Estimated by a model fitted to DFT

## LaOS(110) on Mg2SiO4(100)
estimated r²SCAN+rVV10 results
ideal work of separation: 1.36 J m⁻²

## Cu(100) on Nd2O3(0001)
estimated r²SCAN+rVV10 results
remark: this method failed a lab check: work of separation
ideal work of separation: 0.97 J m⁻²

## P213 PtAl(110) on Pm-3n V3Sb(110)
estimated r²SCAN+rVV10 results
ideal work of separation: 5 J m⁻²

## MoP(0001) on V3Ge(111)
estimated r²SCAN+rVV10 results
ideal work of separation: 5.51 J m⁻²

## AlP(110) on SnO(001)
estimated r²SCAN+rVV10 results
ideal work of separation: 0.54 J m⁻²

## P4/mmm MnGa(001) on P212121 BeO2H2(001)
estimated r²SCAN+rVV10 results
remark: this method failed a lab check: work of separation
ideal work of separation: 0.82 J m⁻²

## monoclinic MoO2(10-1) on ZnTe(110)
estimated r²SCAN+rVV10 results
remark: this method failed a lab check: work of separation
ideal work of separation: 0.32 J m⁻²

## Ti5Te4(110) on Sr3GeO(010)
estimated r²SCAN+rVV10 results
remark: this method failed a lab check: work of separation
ideal work of separation: 1.07 J m⁻²

## LiZn(100) on ScPtSb(110)
estimated r²SCAN+rVV10 results
remark: this method failed a lab check: work of separation
ideal work of separation: 1.72 J m⁻²

## Co2MnSi(110) on TiTc(111)
estimated r²SCAN+rVV10 results
ideal work of separation: 4.23 J m⁻²

## VIr3(111) on hexagonal MoS2(0001)
estimated r²SCAN+rVV10 results
remark: this method failed a lab check: work of separation
ideal work of separation: 1.69 J m⁻²

## P63/mmc La(0001) on Cmcm SrSn(010)
estimated r²SCAN+rVV10 results
ideal work of separation: 0.98 J m⁻²

## PdGe(101) on Ge2As2Te5(0001)
estimated r²SCAN+rVV10 results
remark: this method failed a lab check: work of separation
ideal work of separation: 1.03 J m⁻²

## monoclinic MoO2(10-1) on InF3(01-12)
estimated r²SCAN+rVV10 results
remark: this method failed a lab check: work of separation
ideal work of separation: 1.84 J m⁻²

## Mg(0001) on Sr3P4(110)
estimated r²SCAN+rVV10 results
remark: this method failed a lab check: work of separation
ideal work of separation: 0.71 J m⁻²

## AlAs(110) on CaTiO3(010)
estimated r²SCAN+rVV10 results
ideal work of separation: 0.94 J m⁻²